A fitted model's guesses:

Within ML-HSE06 + SOC, a Ga0.125In0.875As/indium phosphide heterostructure on a (001) GaSb substrate is found to have a predicted first layer's gap of 0.241 eV.
InAs0.125P0.875/GaAs0.1875P0.1875Sb0.625 on InP(001) was studied in ML-HSE06 + SOC, where its predicted first layer's gap equals 1.24 eV.
Within ML-HSE06 + SOC, a Ga0.875In0.125Sb/Ga0.125In0.875P heterostructure on a (001) GaAs substrate is found to have a predicted first layer's gap of 0.365 eV.
In0.4375Al0.1875Ga0.375As0.25P0.75/GaAs0.875P0.125 on InP(001) was studied in ML-HSE06 + SOC, where its predicted first layer's gap equals 1.45 eV.
a Ga0.3125In0.6875As/gallium antimonide heterostructure on a (001) InP substrate was studied in ML-HSE06 + SOC, where its predicted first layer's gap equals 0.471 eV.
Within ML-HSE06 + SOC, a GaSb0.5625As0.4375/aluminum antimonide heterostructure on a (001) InAs0.8125P0.1875 substrate is found to have a predicted first layer's gap of 0.401 eV.
a magnesium telluride/CdTe0.8125Se0.1875 heterostructure on a (110) CdTe substrate was studied in ML-HSE06 + SOC, where its predicted first layer's gap equals 2.90 eV.
a cadmium telluride/Cd0.6875Hg0.3125Te heterostructure on a (001) In0.8125Al0.1875Sb substrate was studied in ML-HSE06 + SOC, where its predicted first layer's gap equals 1.24 eV.
Within ML-HSE06 + SOC, InAs0.75Sb0.25/Al0.25Ga0.75Sb on InAs(001) is found to have a predicted first layer's gap of 0.107 eV.
Within ML-HSE06 + SOC, an In0.125Ga0.875As0.8125Sb0.1875/Al0.5In0.5As heterostructure on a (001) InP substrate is found to have a predicted first layer's gap of 0.57 eV.
Within ML-HSE06 + SOC, a Ge0.65625Si0.34375/Ge0.6875Si0.3125 heterostructure on a (001) GaAs substrate is found to have a predicted first layer's gap of 0.88 eV.
Within ML-HSE06 + SOC, an In0.1875Ga0.8125As0.25Sb0.75/Mg0.6875Hg0.3125Se heterostructure on a (001) Zn0.875Mg0.125Te substrate is found to have a predicted first layer's gap of 0.297 eV.
Within ML-HSE06 + SOC, an In0.8125Al0.1875As0.625Sb0.375/In0.3125Al0.6875As0.25Sb0.75 heterostructure on a (001) GaSb substrate is found to have a predicted first layer's gap of 0.386 eV.
a CdS0.4375Se0.4375Te0.125/Ga0.375Al0.625Sb heterostructure on a (001) GaSb substrate was studied in ML-HSE06 + SOC, where its predicted first layer's gap equals 1.37 eV.
Within ML-HSE06 + SOC, GaAs0.625P0.375/GaP0.6875Sb0.3125 on In0.125Al0.875As(001) is found to have a predicted first layer's gap of 1.39 eV.
Within ML-HSE06 + SOC, In0.75Ga0.25As0.5Sb0.5/Al0.625Ga0.375As0.1875Sb0.8125 on In0.875Al0.125As(001) is found to have a predicted first layer's gap of 0.184 eV.